Surrogate-model predictions for real and hypothetical materials (not simulated directly):

According to ML-r2SCAN meta-GGA, amorphous 83SiO2–8.8Al2O3–8.2Ta2O5 (mol%) (remark: a learned potential made the glass) has an energy of formation per atom of -2.93 eV/atom.